Machine-learned estimates follow: all values approximate what the named method would give, and none is a calculation or measurement. Some random noise has been added.

Estimated HSE06 | In on the Ge sublattice in the first coordination shell of N at a site normally held by Ge in germanium (remark: all defects neutral) | binding energy | 1.8 eV
Note that the estimated HSE06 total association energy (energy released when the vacancy and all dopants come together, all species neutral) for a monovacancy with two S and one Al substituted in its first shell in Si (Fd-3m) is 6.80 eV.
[estimated HSE06] The neutral binding energy (referenced to the two isolated neutral defects, positive if pairing is favoured) for SiGe containing Ta at an interstitial site and Sc substituting for Si as nearest neighbours is 2.06 eV.
The estimated HSE06 number for the vacancy-dopant cluster binding energy (amount by which the neutral cluster lies below all its isolated neutral parts) of the dopant-decorated vacancy Be3CV in silicon is 4.6 eV.
Going by estimated HSE06, the binding energy (separated minus paired, all defects neutral) for the nearest-neighbour pair of substitutional F on the Si site and an extra vanadium atom between lattice sites in Si should be 2.6 eV.
What does estimated HSE06 give for the defect binding energy (pair and separate parts all uncharged, positive means bound) of a complex of the Au_Ge substitutional defect and the Hf_Ge substitutional defect at nearest-neighbour separation in SiGe (F-43m)? 0.56 eV.
With estimated HSE06, the vacancy-dopant cluster binding energy (amount by which the neutral cluster lies below all its isolated neutral parts) for the dopant-decorated vacancy Bi2BV in germanium is 3.6 eV.
For the Cr-on-Ge substitution in the first coordination shell of one B atom in an interstitial position in SiGe, ordered as zinc blende (the real alloy is random), the complex binding energy (sum of the two neutral formation energies minus that of the neutral pair) expected from estimated HSE06 is about 2.63 eV.
Based on estimated HSE06, the incremental binding energy (separate cluster and interstitial minus the combined complex, all neutral) for the Co interstitial added to a cluster of four In substituted next to a vacancy in Ge (Fd-3m) is estimated at 1.5 eV.
Based on estimated HSE06, the total complex binding energy (summed formation energies of the neutral constituents minus that of the neutral cluster) for the dopant-decorated vacancy TeP2V in Ge (Fd-3m) is estimated at 5.2 eV.
The binding energy (separated minus paired, all defects neutral) for a defect pair in silicon with substitutional As on the Si site next to an extra vanadium atom between lattice sites, according to estimated HSE06, is about 0.57 eV.
Within estimated HSE06, the defect binding energy (pair and separate parts all uncharged, positive means bound) for the 1NN complex of a single P atom replacing Si with the Cd_Ge substitutional defect in SiGe, ordered as zinc blende (the real alloy is random) comes to 1.9 eV.
Question: For germanium with a substitutional Fe atom sitting right next to one Cu atom in place of a host Ge atom, what is the binding energy (separated minus paired, all defects neutral) in estimated HSE06? Answer: 0.0 eV.
In this work, the attachment energy (one extra neutral interstitial joining a neutral cluster, positive if bound) for the defect in Ge made by adding interstitial F to the vacancy-dopant cluster S4V at the estimated HSE06 level is about 1.3 eV.
The predicted pairwise binding energy for a pair of adjacent defects in SiGe comprising the B_Si substitutional defect and one Na atom in an interstitial position (remark: all defects neutral), using estimated HSE06, is 1.2 eV.
The estimated HSE06 functional places the stepwise interstitial binding energy for the Co_i defect trapped by the dopant-decorated vacancy Zn4V in germanium (remark: all defects neutral) at 1.5 eV.
Density functional theory with estimated HSE06 puts the binding energy (neutral pair relative to its separate neutral parts, positive if bound) for an interstitial C atom and a single W interstitial in adjacent positions in the Si (Fd-3m) lattice at about 1.3 eV.
For the Li_i defect added to a vacancy decorated with four Te on adjacent substitutional sites in silicon, we find the estimated HSE06 capture energy (drop in energy on adding one neutral interstitial to the neutral cluster) to be 0.7 eV.
